At the ML-r2SCAN level, CaPdIrO6 (space group P-31c) (at 300 K) shows an off-diagonal contribution to lattice thermal conductivity in percent of 2.